Machine-learning estimates for real and hypothetical materials (not calculations).

ML-r²SCAN+rVV10 predicts that the HfTe2/single-layer arsenene junction has an unrelaxed work of separation W_sep of 0.2 J/m^2.
ML-r²SCAN+rVV10 gives the TiN(110)/single-layer h-BN junction an unrelaxed work of separation W_sep of 0.7 J/m^2.
ML-r²SCAN+rVV10 predicts that the As(0001)/single-layer GeS junction has an unrelaxed work of separation W_sep of 0.3 J/m^2.
ML-r²SCAN+rVV10 gives the NiSi2(110)/single-layer MoS2 junction an unrelaxed work of separation W_sep of 0.4 J/m^2.
ML-r²SCAN+rVV10 gives the NbC(100)/single-layer ZrS3 junction an unrelaxed work of separation W_sep of 0.7 J/m^2.
ML-r²SCAN+rVV10 gives the Ti3C2Cl2/single-layer WSi2N4 junction an unrelaxed work of separation W_sep of 0.3 J/m^2.
ML-r²SCAN+rVV10 gives monolayer SnO on Ir(111) an unrelaxed work of separation W_sep of 2.2 J/m^2.
ML-r²SCAN+rVV10 gives the Pd(111)/single-layer Sb2Te3 junction an unrelaxed work of separation W_sep of 1.9 J/m^2.
ML-r²SCAN+rVV10 gives the W(110)/single-layer PdS2 junction an unrelaxed work of separation W_sep of 4.9 J/m^2.
ML-r²SCAN+rVV10 gives monolayer PtS2 on Mo(110) an unrelaxed work of separation W_sep of 2.3 J/m^2.
ML-r²SCAN+rVV10 predicts that the Sn(100)/single-layer BiOI junction has an unrelaxed work of separation W_sep of 0.3 J/m^2.
ML-r²SCAN+rVV10 predicts that monolayer WSi2N4 on Pb(111) has an unrelaxed work of separation W_sep of 0.3 J/m^2.
ML-r²SCAN+rVV10 gives the HfN(100)/single-layer ZrNCl junction an unrelaxed work of separation W_sep of 1.5 J/m^2.
ML-r²SCAN+rVV10 gives monolayer PdS2 on Ni(100) an unrelaxed work of separation W_sep of 2.7 J/m^2.
ML-r²SCAN+rVV10 gives the ZrSiSe/single-layer GeSe junction an unrelaxed work of separation W_sep of 0.3 J/m^2.
ML-r²SCAN+rVV10 gives the HfN(100)/single-layer PbI2 junction an unrelaxed work of separation W_sep of 1.7 J/m^2.
ML-r²SCAN+rVV10 gives the Mo(110)/single-layer arsenene junction an unrelaxed work of separation W_sep of 2.1 J/m^2.
ML-r²SCAN+rVV10 predicts that monolayer arsenene on Mg(0001) has an unrelaxed work of separation W_sep of 0.5 J/m^2.
ML-r²SCAN+rVV10 gives the AuAl2(111)/single-layer PdS2 junction an unrelaxed work of separation W_sep of 1.4 J/m^2.
ML-r²SCAN+rVV10 gives monolayer ZrS2 on NiSi2(110) an unrelaxed work of separation W_sep of 0.4 J/m^2.
ML-r²SCAN+rVV10 predicts that the VS2/single-layer ZrSe3 junction has an unrelaxed work of separation W_sep of 0.3 J/m^2.
ML-r²SCAN+rVV10 predicts that the Al(111)/single-layer SnSe2 junction has an unrelaxed work of separation W_sep of 4.9 J/m^2.
ML-r²SCAN+rVV10 gives the Ag(100)/single-layer Sb2Te3 junction an unrelaxed work of separation W_sep of 0.9 J/m^2.
ML-r²SCAN+rVV10 predicts that the Pt(100)/single-layer SnSe2 junction has an unrelaxed work of separation W_sep of 3.2 J/m^2.
ML-r²SCAN+rVV10 predicts that the Td-WTe2/single-layer PtSe2 junction has an unrelaxed work of separation W_sep of 0.3 J/m^2.
ML-r²SCAN+rVV10 gives monolayer MoSi2N4 on PdTe2 an unrelaxed work of separation W_sep of 0.3 J/m^2.
ML-r²SCAN+rVV10 predicts that the WSi2(110)/single-layer Sb2Te3 junction has an unrelaxed work of separation W_sep of 1.4 J/m^2.
ML-r²SCAN+rVV10 predicts that the Pd(100)/single-layer GeS junction has an unrelaxed work of separation W_sep of 3.0 J/m^2.
ML-r²SCAN+rVV10 gives the Mo(111)/single-layer SnSe junction an unrelaxed work of separation W_sep of 3.8 J/m^2.
ML-r²SCAN+rVV10 predicts that the NiTe2/single-layer HfSe2 junction has an unrelaxed work of separation W_sep of 0.3 J/m^2.
ML-r²SCAN+rVV10 gives the Sb(0001)/single-layer SnSe junction an unrelaxed work of separation W_sep of 0.4 J/m^2.
ML-r²SCAN+rVV10 predicts that monolayer PtS2 on NbSe2 has an unrelaxed work of separation W_sep of 0.3 J/m^2.